Predictions of a model fitted to DFT for materials that may not exist (not simulated directly)

* KBiO2 (#15): ML-r²SCAN (remark: without LO-TO splitting) ω_max(Γ) 539 cm⁻¹
* Cu2CdGeSe2S2 (#5): ML-r²SCAN (remark: without LO-TO splitting) ω_max(Γ) 353 cm⁻¹
* ZnIn2PO6 (P1): ML-r2SCAN+U (remark: without LO-TO splitting) ω_max(Γ) 937 cm⁻¹
* Ba6SnO8 (#225): ML-r²SCAN (remark: without LO-TO splitting) ω_max(Γ) 495 cm⁻¹
* Rb2CrCo2Ni5O14 (Cm): ML-r2SCAN+U (remark: without LO-TO splitting) ω_max(Γ) 693 cm⁻¹
* Sc2Te9Mo4O27 (#7): ML-r2SCAN+D4 (remark: without LO-TO splitting) ω_max(Γ) 849 cm⁻¹
* ZnMgTe2 (#122): ML-r²SCAN (remark: without LO-TO splitting) ω_max(Γ) 261 cm⁻¹
* Ba4FePtO8 (#65): ML-r2SCAN+U (remark: without LO-TO splitting) ω_max(Γ) 640 cm⁻¹
* Y2Mn18Bi4Te16Se9 (#107): ML-r2SCAN+rVV10 (remark: without LO-TO splitting) ω_max(Γ) 234 cm⁻¹
* Rb2P2S5F2 (#15): ML-r²SCAN (remark: without LO-TO splitting) ω_max(Γ) 822 cm⁻¹
* SrRu3O9 (#11): ML-r²SCAN (remark: without LO-TO splitting) ω_max(Γ) 750 cm⁻¹
* LaAuSn (#186): ML-r²SCAN (remark: without LO-TO splitting) ω_max(Γ) 153 cm⁻¹